According to ML-r²SCAN with HSE06 band edges, interstitial S in SrSnS3 [Pnma] (in the growth that favours it most) (remark: further charges may be stable) has a formation energy with the Fermi level at midgap of 1.70 eV.

At the ML-r²SCAN+rVV10 with HSE06 band edges level, the $\mathrm{C_{As}}$ defect in Ba$_{3}$As$_{14}$ [P2$_{1}$/c, no. 14] (in the growth environment that most promotes this defect) (remark: further charges may be stable) shows a formation energy with the Fermi level at midgap of 2.60 eV.

At the ML-r²SCAN with HSE06 band edges level, the $\mathrm{Si_{As}}$ defect in Sr$_{2}$Zn$_{2}$As$_{3}$ [C2/m, no. 12] (in the growth environment that most promotes this defect) (remark: further charges may be stable) shows a formation energy with the Fermi level at midgap of 1.72 eV.

According to ML-r²SCAN with HSE06 band edges, the $\mathrm{As_{O}}$ defect in SrCu$_{2}$(PO$_{4}$)$_{2}$ [P2$_{1}$/c, no. 14] (in the growth environment that most promotes this defect) (remark: further charges may be stable) has a formation energy with the Fermi level at midgap of 4.20 eV.

According to an ML model of the study of a defect (r²SCAN+rVV10, against HSE06's band edges), the $\mathrm{Na_{i}}$ defect in InSb$_{3}$S$_{6}$ [R3m, no. 160] (remark: further charges may be stable) has a defect formation energy at mid-gap under the most favorable growth conditions of 0.52 eV.

According to ML-r²SCAN+rVV10 with HSE06 band edges, the $\mathrm{Al_{In}}$ defect in InAlSb$_{2}$ [I$\bar{4}$2d, no. 122] (in the growth environment that most promotes this defect) (remark: further charges may be stable) has a formation energy with the Fermi level at midgap of 0.01 eV.

According to an ML model of the study of a defect (r²SCAN, against HSE06's band edges), the $\mathrm{H_{i}}$ defect in CdS [P6$_{3}$mc, no. 186] (remark: further charges may be stable) has a defect formation energy at mid-gap under the most favorable growth conditions of 1.24 eV.

According to an ML model of the study of a defect (r²SCAN, against HSE06's band edges), the $\mathrm{O_{As}}$ defect in BaZn$_{2}$(AsO$_{4}$)$_{2}$ [P2$_{1}$/c, no. 14] (remark: further charges may be stable) has a defect formation energy at mid-gap under the most favorable growth conditions of 6.25 eV.

According to an ML model of the study of a defect (r²SCAN, against HSE06's band edges), the $\mathrm{Te_{i}}$ defect in Cu$_{2}$CdSnSe$_{3}$S [Cm, no. 8] (remark: further charges may be stable) has a defect formation energy at mid-gap under the most favorable growth conditions of 2.43 eV.

According to ML-r²SCAN+rVV10 with HSE06 band edges, Cl on Te's site in GaSb3Te6 [Cm] (in the growth that favours it most) (remark: further charges may be stable) has a formation energy with the Fermi level at midgap of 0.55 eV.

According to ML-r²SCAN with HSE06 band edges, the $\mathrm{La_{Hg}}$ defect in Na$_{2}$HgO$_{2}$ [I4/mmm, no. 139] (in the growth environment that most promotes this defect) (remark: further charges may be stable) has a formation energy with the Fermi level at midgap of 2.65 eV.

According to ML-r²SCAN+rVV10 with HSE06 band edges, the $\mathrm{Ge_{i}}$ defect in Sr$_{4}$GeTe$_{2}$ [Pbam, no. 55] (in the growth environment that most promotes this defect) (remark: further charges may be stable) has a formation energy with the Fermi level at midgap of 1.43 eV.